{"formula": "monoclinic lithium magnesium rhenium nitride (Li2Mg7Re2N10)", "sg": "#11", "xc": "ML-r2SCAN", "ε_inf": 5.12}
{"formula": "orthorhombic potassium sodium iron telluride (K2Na2FeTe3)", "sg": "#36", "xc": "ML-r2SCAN and r2SCAN+rVV10", "ε_inf": 4.85}
{"formula": "ordered spinel Li2NiGe3O8", "xc": "ML-HSE06", "ε_inf": 3.39}
{"formula": "CsCrO3Br", "sg": "P21/c", "xc": "ML-HSE06", "ε_inf": 2.68}
{"formula": "monoclinic Li4Sc3Zr7Ir8F3Sn6Sb4", "sg": "#6", "xc": "ML-r2SCAN", "r2SCAN-calculated ε_inf": 15.6}
{"formula": "tetragonal Na10Al3In5Te20Ir2", "sg": "#82", "xc": "ML-r2SCAN", "r2SCAN-calculated ε_inf": 6.67}
{"formula": "monoclinic silver niobium sulfide (Ag2Nb4S11)", "sg": "#4", "xc": "ML-HSE06, on the structure from r2SCAN+U", "high-frequency dielectric constant (HSE06)": 8.6}
{"formula": "orthorhombic bismuth cobalt selenide (BiCoSe3)", "sg": "#62", "xc": "ML-r2SCAN", "r2SCAN-calculated ε_inf": 21.0}
{"formula": "orthorhombic barium copper fluoride (Ba2CuF6)", "sg": "#64", "xc": "ML-HSE06", "ε_inf": 2.41}
{"formula": "BaCoMoF9", "sg": "P21/m", "xc": "ML-HSE06", "ε_inf": 2.44}
{"formula": "CsTaW6SbO24(NO2)", "sg": "R3", "xc": "ML-HSE06", "ε_inf": 4.64}
{"formula": "rhombohedral Cd2OS", "sg": "#160", "xc": "ML-r2SCAN and r2SCAN+rVV10", "ε_inf": 6.28}
{"formula": "maricite-type AgMnVO4", "xc": "ML-r2SCAN+U and HSE06", "ε_inf": 4.62}
{"formula": "monoclinic Na2GeTe3", "sg": "#9", "xc": "ML-r2SCAN", "r2SCAN-calculated ε_inf": 6.63}
{"formula": "monoclinic Au2(Se2S5)(SeS3)2", "sg": "#15", "xc": "ML-HSE06", "ε_inf": 6.11}
{"formula": "Ti2Cr3Ge2P2O19", "sg": "P1", "xc": "ML-HSE06", "ε_inf": 3.93}
{"formula": "orthorhombic Mo2O3(PO4)2", "sg": "#62", "xc": "ML-HSE06", "ε_inf": 3.20}
{"formula": "orthorhombic K2Li6Ga8Se15S3", "sg": "#26", "xc": "ML-r2SCANh", "ε_inf": 4.87}
{"formula": "tetragonal Bi2Se3S7F50", "sg": "#111", "xc": "ML-r2SCAN", "ε_inf": 2.08}
{"formula": "ZnCuO2", "sg": "Cmcm", "xc": "ML-HSE06, on the structure from r2SCAN+U", "ε_inf": 4.51}
{"formula": "Ag3InS3", "sg": "C2/c", "xc": "ML-r2SCAN", "r2SCAN-calculated ε_inf": 7.83}
{"formula": "cubic SrCa4Zn5Mo2O16", "sg": "#225", "xc": "ML-r2SCAN", "r2SCAN-calculated ε_inf": 4.82}
{"formula": "C12H8MnN2O4", "sg": "C2/c", "xc": "ML-HSE06", "ε_inf": 2.96}
{"formula": "trigonal silver zinc scandium oxide (AgZn2ScO4)", "sg": "#164", "xc": "ML-HSE06", "ε_inf": 4.32}
{"formula": "VBO4", "sg": "P-1", "xc": "ML-r2SCAN", "ε_inf": 3.59}
{"formula": "Li2Ti4O9", "sg": "C2/m", "xc": "ML-r2SCAN", "r2SCAN-calculated ε_inf": 4.45}
{"formula": "monoclinic Cu2MgSiTeS3", "sg": "#8", "xc": "ML-HSE06", "ε_inf": 6.15}
{"formula": "monoclinic AgMg3(CO3)4", "sg": "#5", "xc": "ML-HSE06", "ε_inf": 3.56}
{"formula": "monoclinic Pb2BrI3", "sg": "#12", "xc": "ML-r2SCAN", "r2SCAN-calculated ε_inf": 5.15}
{"formula": "triclinic Mg4BeSi10O25", "sg": "#2", "xc": "ML-r2SCAN", "r2SCAN-calculated ε_inf": 2.33}
{"formula": "trigonal lithium cerium nitride (Li2CeN2)", "sg": "#164", "xc": "ML-r2SCAN", "ε_inf": 7.44}
{"formula": "triclinic Tl5Nb2O4Cl9", "sg": "#2", "xc": "ML-r2SCAN and r2SCAN+rVV10", "ε_inf": 4.22}